# Approximate values from a learned model for known or invented materials (not calculations)

compound	symmetry	system	method	remark	result
Y8Mn3Fe4Ni	R3m	-	ML-r2SCAN	-	bulk modulus 56 GPa
Ga2AsP (112) [P-4m2] [zincblende (110)] with an YPt3 (110) [Pm-3m] overlayer, lattice match 4	-	-	ML-r2SCAN+rVV10	this method failed a lab check	work of separation (WoS) 2.9 J/m²
glassy aluminum silicon hafnium oxynitride (Al0.42Si0.3Hf0.28O1.302N0.325)	-	-	ML-r2SCAN+rVV10	a learned potential made the glass	Young's modulus E 142 GPa
Pt3OS2	C2/c	temperature: 300	ML-r2SCAN	-	average lattice thermal conductivity κL at 300 K without isotope scattering (Boltzmann transport equation, r2SCAN) 39 W/mK
CoOF	P21/c	-	ML-r2SCAN	-	bulk modulus 159 GPa
Ti2Hf3As2N3	No. 62	-	ML-r2SCAN	-	mean linear CTE at 300 K 8 10⁻⁶/K
crystalline MoVN2/ZrO2 gate stack, interfacial oxygen 4.5 nm⁻²	-	-	ML-r2SCAN	a learned potential made the glass	unrelaxed work of adhesion 3.8 J/m²
AgScSnSe4 (silver scandium tin selenide)	No. 82	-	ML-HSE06 with spin-orbit coupling where it matters, over all directions	-	me* 0.8 m₀
In0.6875Al0.3125As0.875P0.125–In0.8125Al0.1875As heterointerface, coherently strained to (110)-oriented Ge	-	-	ML-HSE06+SOC	this method failed a lab check	valence band offset (In0.6875Al0.3125As0.875P0.125 relative to In0.8125Al0.1875As) -0.2 eV
Zr2SiGe3O12	P-31m	-	ML-r2SCAN	-	hole effective mass mh* 2.4 m₀
OsSr/HfO2 gate stack	-	-	ML-r2SCAN	a learned potential made the glass; this method failed a lab check	Φm,eff 3.3 eV
intermetallic ScPdGa6	No. 123	-	ML-r2SCAN	-	modulus of rigidity 22 GPa